Calculated results with some random noise added

compound, symmetry, system, method, transition level above valence band (+2/+1) [eV]
HfO2, Pca21, substitutional Sc on the Hf sublattice next to a V_O vacancy, approximate HSE06, 0.36